{"formula": "triclinic In₃AsP₆", "sg": "P-1, no. 2", "case": "(001) face", "xc": "ML-r2SCAN+rVV10", "surface energy [J/m2]": 0.61}
{"formula": "LiCaSn", "sg": "P-6m2", "xc": "ML-r²SCAN", "estimated band gap [eV]": 0.00}
{"formula": "rhombohedral BaAlC", "sg": "R-3m, no. 166", "case": "neutral V_{C} defect, C-rich", "xc": "ML-r²SCAN", "formation energy [eV]": 1.37}
{"formula": "hexagonal rubidium ferrite", "sg": "P6₃22, no. 182", "case": "(0001) face", "xc": "ML-r²SCAN", "ionization potential [eV]": 2.99}
{"formula": "Ag6Ni16Si7", "sg": "Fm-3m", "xc": "ML-HSE", "estimated band gap [eV]": 0.00}
{"formula": "monoclinic Nb₇V₆Ge₃W₃O₉", "sg": "C2, no. 5", "xc": "ML-GGA-PBEsol", "shear modulus [GPa]": 99}
{"formula": "RuNb3O10", "sg": "I4/mmm", "case": "O vacancy, in the growth that favours it most", "xc": "ML-r2SCAN with HSE06 band edges", "remark": "further charges may be stable", "formation energy with Fermi level in mid gap [eV]": -0.30}
{"formula": "Al(111) in contact with NbN(110)", "xc": "ML-r2SCAN+rVV10", "remark": "this method failed a lab check", "work of separation [J/m²]": 2.90}
{"formula": "glassy Sb₂₅As₁₄Te₆₁", "xc": "ML-r2SCAN+rVV10", "remark": "a learned potential made the glass", "Young's modulus [GPa]": 20.7}
{"formula": "amorphous Sr72Sc20Co8 oxide", "xc": "ML-r2SCAN+rVV10", "remark": "a learned potential made the glass", "density [g/cm³]": 4.38}
{"formula": "monoclinic C₁₈H₄N₂O₄", "sg": "P2₁/c, no. 14", "xc": "ML-r2SCAN+rVV10", "hole mass [m_e]": 3.8}
{"formula": "monoclinic SrSc₃Cr₉Si₅", "sg": "P2/c, no. 13", "case": "(010) face", "xc": "ML-RPBE", "adsorption energy of O by RPBE [eV]": -2.35}